Task: estimate the ML-r2SCAN+rVV10 shifted to the HSE06 gap result for Sb(SO4)F3 (P213).
Answer: n(589 nm) 1.5

Task: estimate the ML-r2SCAN shifted to the HSE06 gap + SOC result for antimony(III) fluoride (SbF₃) (P6₃/mmc).
Answer: n(589 nm) 1.7

Task: estimate the ML-r2SCAN shifted to the HSE06 gap result for Al₃PaCsFr₅F₂₀ (Pnma).
Answer: n(589 nm) 1.5

Task: estimate the ML-r2SCAN+U shifted to the HSE06 gap result for CuLi₄SiO₆ (C2).
Answer: n(589 nm) 2.7

Q: What does ML-r2SCAN shifted to the HSE06 gap give for Ba₃BO₇As (P6₃mc)?
A: The n(589 nm) is 1.8.

Task: estimate the ML-r2SCAN shifted to the HSE06 gap result for Cs₂EuMoO₈P (Ibca).
Answer: n(589 nm) 1.7

Task: estimate the ML-r2SCAN+U shifted to the HSE06 gap result for AgScH₂P₂O₆ (P6₃mc).
Answer: n(589 nm) 1.7

Task: estimate the ML-r2SCAN+rVV10 shifted to the HSE06 gap result for MgO₂F₂ (C2/m).
Answer: n(589 nm) 1.4

Q: What does ML-r2SCAN shifted to the HSE06 gap + SOC give for BiYb(AlO3)2 (R-3)?
A: The n(589 nm) is 2.1.

Q: What does ML-r2SCAN shifted to the HSE06 gap give for the barium rhodium hydride Ba₃Rh₂H₁₂ (P-3m1)?
A: The n(589 nm) is 2.1.

Task: estimate the ML-r2SCAN+rVV10 shifted to the HSE06 gap result for ordered Ba₂NI₀.₂Br₀.₈ (I-4m2).
Answer: n(589 nm) 2.4

Task: estimate the ML-r2SCAN shifted to the HSE06 gap result for zinc hexafluorostannate (ZnSnF₆) (R-3).
Answer: n(589 nm) 1.5

Task: estimate the ML-r2SCAN shifted to the HSE06 gap result for the yttrium magnesium aluminum sulfide YMgAlS₄ (Imma).
Answer: n(589 nm) 2.4

Task: estimate the ML-r2SCAN+rVV10 shifted to the HSE06 gap result for the thallium aluminum bromide TlAlBr₄ (P-4m2).
Answer: n(589 nm) 1.9

Q: What does ML-r2SCAN+rVV10 shifted to the HSE06 gap give for CoSr₉CsGe₃Cl₁₂ (C222₁)?
A: The n(589 nm) is 2.4.

Task: estimate the ML-r2SCAN shifted to the HSE06 gap result for InSr₂Ge₅N₉ (P-1).
Answer: n(589 nm) 2.2